Estimates, from a fitted model

compound | ML-estimated band-gap energy [eV]
Cd5Co3ClO9 (Cm): 1.93
RbLa(SO4)2: 7.49
RbAsO3: 4.91
LuBrP2S6 (P2_1): 2.68
YH2ClO2: 6.33
Nd2NiCoTe2O3 (I4/mmm): 0.79
Li0.55Zn0.45Si1.5Ga0.5N3: 4.87
MgV2Cu5Se3O17: 2.35
K0.94Sc0.06PrS2: 3.43
RbGdZnS3: 3.62
La3LuTe10As4Se2: 0.54
Ag2Se0.96O0.04: 0.36
Sn0.86Ge0.14S: 1.26
LaAsTeSe2: 0.85
TbCu3Te2.92P0.08: 0.45
Sn0.2Ge0.8SbAlTe4: 0.69
Sc4Al3BiO12: 4.15
Eu(YSe2)2: 1.72
IrI6Cl6O20: 2.09
Ga1.99Ge0.01O3: 4.96
Ti0.97Fe0.03O2: 3.13
CsZr0.64W1.36O6 (Fd-3m): 3.57
Na2CdP4O12: 5.95
SrB5AgO9: 3.67
Pr3SbPtO5: 1.51
Fe2GeS5: 0.92
TbMoBrO4: 2.79
Mg3MnS4: 3.44
Sr0.2Hg1.8IO: 2.10
MnTlO4: 1.71
Cd0.94Mn0.06F2: 6.25
Nd2SeO6: 4.48